Wherever a method is named below, the value is a machine-learned estimate of what it would give, not a calculation or measurement. Some random noise has been added.

Q: What is the ML-estimated HSE06 neutral complex binding energy for the 1NN complex of the Sb-on-Si substitution with the Ge vacancy in SiGe, ordered as zinc blende (the real alloy is random)? A: about 1.3 eV.
Here the neutral-pair binding energy for a defect pair in Si (Fd-3m) with Te on a host lattice site next to an extra Hf atom between lattice sites is given by ML-estimated HSE06 as 0.60 eV.
Density functional theory with ML-estimated HSE06 puts the neutral complex binding energy for one Hf atom in an interstitial position next to La substituting for Ge in SiGe, ordered as zinc blende (the real alloy is random) at 2.5 eV.
The ML-estimated HSE06 number for the binding energy (neutral pair relative to its separate neutral parts, positive if bound) of a complex of substitutional O and the Nb interstitial at nearest-neighbour separation in Si (Fd-3m) is 2.5 eV.
Question: For a single Zr interstitial attached to a monovacancy with two In substituted in its first shell in Si, what is the incremental binding energy (separate cluster and interstitial minus the combined complex, all neutral) in ML-estimated HSE06? Answer: 1.6 eV.
Property: pair stabilization energy (energy saved by combining two neutral defects into a neutral complex); system: a substitutional Cr atom with the Mn interstitial as its nearest neighbour in Ge (Fd-3m); ML-estimated HSE06 value: 2.7 eV.
Entry for the Ni_i defect and the S_Ge substitutional defect on neighbouring sites in Ge: ML-estimated HSE06 binding energy (energy released when two neutral defects form a neutral pair) = about 1.0 eV.
Within ML-estimated HSE06, the stepwise interstitial binding energy for an interstitial Ru atom trapped by a vacancy decorated with two S on adjacent substitutional sites in silicon (remark: all defects neutral) comes to 2.23 eV.
The table lists the ML-estimated HSE06 interstitial trapping energy for the Li_i defect attached to a dopant-vacancy complex of composition AlV in Si (remark: all defects neutral) as 1.5 eV.
Question: For the vacancy-dopant cluster P2BiV in Ge, what is the total neutral-cluster binding energy in ML-estimated HSE06? Answer: 4.2 eV.
The ML-estimated HSE06 data give the defect-defect binding energy for the Fe_Ge substitutional defect immediately neighbouring the Ga-on-Si substitution in SiGe (remark: all defects neutral) as 0.1 eV.
For Si (Fd-3m) containing an interstitial Co atom attached to the Bi4V cluster (remark: all defects neutral), the interstitial-to-cluster binding energy at the ML-estimated HSE06 level of theory is 0.58 eV.
The predicted defect binding energy (pair and separate parts all uncharged, positive means bound) for the Na_i defect in the first coordination shell of a single Pt interstitial in Si, using ML-estimated HSE06, is 1.2 eV.
Modelling a single Mg3V defect in Si after capturing the Mo interstitial (remark: all defects neutral) with ML-estimated HSE06, one finds that the interstitial-to-cluster binding energy is 2.49 eV.
